Neural-network predictions (not calculations).

Compound & Space group & System & Theory & Tunnelling percent of conductivity \\
\hline
MgSi₇C₇ & P3m1, no. 156 & T/K = 300 & ML-r2SCAN & 0.4 \\
MgCrO₄ (magnesium chromate) & Cmcm, no. 63 & T/K = 300 & ML-r2SCAN & 3.5 \\
YCuS2 & P2/m & at 300 K & ML-r2SCAN & 7.2 \\
CaAsCuTe₃ & P2₁/m, no. 11 & T/K = 300 & ML-r2SCAN+rVV10 & 26.5 \\
Ra₄Ge₃ScO₉ & Pm3̄n, no. 223 & T/K = 300 & ML-r2SCAN & 13.7 \\
Eu₂Ge₈H₃RhBr₈ & Fddd, no. 70 & T/K = 300 & ML-r2SCAN+rVV10 & 28.4 \\
AgBiTiS₄ & Imma, no. 74 & T/K = 300 & ML-r2SCAN & 24.7 \\
Ca2FeTaO6 & P21/c & at 300 K & ML-r2SCAN & 11.9 \\
CsTl(SeO₄)₂ & R3̄, no. 148 & T/K = 300 & ML-r2SCAN & 25.5 \\
BaPtCl₆ (barium chloroplatinate) & P3̄1c, no. 163 & T/K = 300 & ML-r2SCAN+rVV10 & 16.6 \\
LaVSe₃ & Pnma, no. 62 & T/K = 300 & ML-r2SCAN+rVV10 & 9.5 \\
Ca₃Ga₂As₄ & C2/c, no. 15 & T/K = 300 & ML-r2SCAN & 15.2 \\
Zn₂CoF₆ & P2₁/c, no. 14 & T/K = 300 & ML-r2SCAN+U & 15.8 \\
LaTaO₄ (lanthanum tantalate) & Pbcm, no. 57 & T/K = 300 & ML-r2SCAN & 17.4 \\
Zn₃SeS₂ & Cc, no. 9 & T/K = 300 & ML-r2SCAN & 1.1 \\
HgCuO₂ & P6₃mc, no. 186 & T/K = 300 & ML-r2SCAN & 3.5 \\
K₂Y₂B₂TeO₁₀ & P2₁/c, no. 14 & T/K = 300 & ML-r2SCAN & 14.3 \\
Li₆Ga₂TeO₉ & Cc, no. 9 & T/K = 300 & ML-r2SCAN & 10.5 \\
Cs₂Ni₃P₄O₁₂F₄ & P2₁, no. 4 & T/K = 300 & ML-r2SCAN & 24.6 \\
Ba₂YLaO₆ & Fm3̄m, no. 225 & T/K = 300 & ML-r2SCAN+U & 23.4 \\
C15H10Br2O & P-1 & at 300 K & ML-r2SCAN & 17.0 \\
Sr₂VRhO₆ & C2/m, no. 12 & T/K = 300 & ML-r2SCAN+U & 18.0 \\
PbGaO(TlO₃) & Pnma, no. 62 & T/K = 300 & ML-r2SCAN & 20.8 \\
Ba₂SiTe₂Se₂ & P2₁/m, no. 11 & T/K = 300 & ML-r2SCAN+rVV10 & 8.3 \\
BeO & R3m & at 300 K & ML-r2SCAN & 0.0 \\
Ba₂Sr₃Sb₄ & P2₁/c, no. 14 & T/K = 300 & ML-r2SCAN & 13.6 \\
Au₂CdSiTe₄ & I4̄2m, no. 121 & T/K = 300 & ML-r2SCAN+rVV10 & 15.7 \\
BiYO₃ & C2/c, no. 15 & T/K = 300 & ML-r2SCAN & 20.1 \\
AlGaTeO₆ & P3̄1c, no. 163 & T/K = 300 & ML-r2SCAN & 2.9 \\
Ba8LaSc3Ga4Se20 & Cmc21 & at 300 K & ML-r2SCAN+rVV10 & 18.6 \\
CaBi2Te4 & R-3m & at 300 K & ML-r2SCAN & 5.4 \\
CsPt₂S₃ & R3̄m, no. 166 & T/K = 300 & ML-r2SCAN+rVV10 & 3.1 \\